Surrogate-model predictions

crystal; method; remark; interfacial work of separation [J/m^2]
cubic TiN(100)/orthorhombic SrSn(001); ML-r2SCAN+rVV10; -; 0.9
P-3m1 SiTe2(0001) on R-3m MgCN2(11-20); ML-r2SCAN+rVV10; this method failed a lab check: work of separation; 0.3
P63/mmc CuS(0001) on Fm-3m CdF2(111); ML-r2SCAN+rVV10; this method failed a lab check: work of separation; 0.8
tetragonal Y2BiO2(101)/trigonal Co2AlSi2(0001); ML-r2SCAN+rVV10; -; 1.6
rutile RuO2(100)/tetragonal MnGa(001); ML-r2SCAN+rVV10; -; 4.1
P63mc Ru7B3(10-10) on P4/mmm PdHg(101); ML-r2SCAN+rVV10; -; 3
trigonal TiTe2(0001)/cubic BP(110); ML-r2SCAN+rVV10; this method failed a lab check: work of separation; 0.3
cubic Ge(111)/trigonal CaMg2Sb2(0001); ML-r2SCAN+rVV10; -; 1.1